ML-r²SCAN gives the (10-10) surface of Ti3SiC2 [P63/mmc] a DFT-r2SCAN H₂O adsorption energy of -0.8 eV. ML-RPBE predicts that the (001) surface of WCuSi2 [P21/m] has an E_ads(C) from RPBE of 2.4 eV. an ML model of the study of adsorption in HSE06 (starting from r²SCAN's structures) predicts that a (0001)-oriented surface of hexagonal NiTc₃ [P6₃/mmc, #194] has a H adsorption energy (HSE06) of -0.9 eV. ML-RPBE predicts that the (10-14) surface of Hf2CN [R-3m] has an E_ads(N) from RPBE of 0.5 eV. ML-r²SCAN gives a (103)-oriented surface of tetragonal ReFe₂Hf₃ [P4/mmm, #123] an energy of hydrogen adsorption with the regularized-restored SCAN (r²SCAN) functional of -1.2 eV. ML-r²SCAN gives a (100)-oriented surface of orthorhombic Zn₃Pt₂Sr [Cmcm, #63] a DFT-r2SCAN HCOO adsorption energy of -3.1 eV. ML-RPBE predicts that a (110)-oriented surface of cubic V₃Mo [Fm3̄m, #225] has an E_ads(O) from RPBE of -2.3 eV. an ML model of the study of adsorption in HSE06+D4 (starting from r²SCAN+rVV10's structures) gives a (100)-oriented surface of monoclinic AlBa₃N₃ [P2₁/c, #14] an adsorption energy ΔE_S calculated with HSE06+D4 of -2.3 eV. ML-RPBE gives the (010) surface of Bi2S5 [Cmcm] an E_ads(Cl) from RPBE of 0.5 eV. ML-RPBE predicts that a (221)-oriented surface of cubic Zr₄N [Pm3̄m, #221] has an E_ads(N) from RPBE of -3.2 eV. ML-r²SCAN predicts that a (0001)-oriented surface of rhombohedral CoFeTi₂Sb₂ [R3m, #160] has a DFT-r2SCAN CO adsorption energy of -2.7 eV. ML-RPBE predicts that a (001)-oriented surface of tetragonal RhTiGe [P4/nmm, #129] has an E_ads(S) from RPBE of -1.3 eV. an ML model of the study of adsorption in HSE06 (starting from r²SCAN's structures) predicts that a (103)-oriented surface of orthorhombic Sc₃Li₄P₄ [Immm, #71] has an energy of adsorption of CO from the Heyd–Scuseria–Ernzerhof (HSE06) functional of -0.9 eV. ML-RPBE gives a (112̄0)-oriented surface of rhombohedral RhRu₂B₂ [R3m, #160] a RPBE-calculated adsorption energy E_ads for CO of -1.8 eV. ML-RPBE gives a (112̄1)-oriented surface of hexagonal K₃Cs₃Te₂Se₄ [P6̄2m, #189] an E_ads(N) from RPBE of 1.9 eV. ML-RPBE predicts that the (111) surface of CdS [Fm-3m] has an E_ads(H) from RPBE of 0.4 eV. an ML model of the study of adsorption in HSE06 (starting from r²SCAN's structures) predicts that a (010)-oriented surface of orthorhombic Al₂Sc₅Te₂ [Cmce, #64] has a Cl adsorption energy (HSE06) of -2.6 eV. ML-RPBE gives a (101̄1)-oriented surface of rhombohedral Cs₆OTe [R3̄m, #166] an E_ads(H) from RPBE of -0.2 eV. an ML model of the study of adsorption in HSE06 (starting from r²SCAN's structures) predicts that a (001)-oriented surface of tetragonal Mg₄Pt₄LaCa [P4/mmm, #123] has a S adsorption energy (HSE06) of -2.2 eV. an ML model of the study of adsorption in HSE06 (starting from r²SCAN's structures) gives a (010)-oriented surface of orthorhombic GaKAs₄ [Pnma, #62] an energy of adsorption of CH₃ from the Heyd–Scuseria–Ernzerhof (HSE06) functional of 1.0 eV. ML-r²SCAN gives a (112̄0)-oriented surface of rhombohedral Pt₆Ir₂In₃Al₈Ac₃ [R3m, #160] an energy of oxygen adsorption with the regularized-restored SCAN (r²SCAN) functional of -1.9 eV. ML-RPBE gives a (101̄0)-oriented surface of hexagonal GaCuTh [P6̄2m, #189] a RPBE-calculated adsorption energy E_ads for CO of -1.7 eV. ML-RPBE gives a (101̄)-oriented surface of monoclinic MoLa₂O₆ [C2/c, #15] a RPBE-calculated adsorption energy E_ads for NH of 1.6 eV. ML-BEEF-vdW, on RPBE's structures predicts that a (010)-oriented surface of orthorhombic MgNa₂Te₂ [Cmc2₁, #36] has an adsorption energy ΔE_H calculated with the BEEF-vdW functional of 1.7 eV.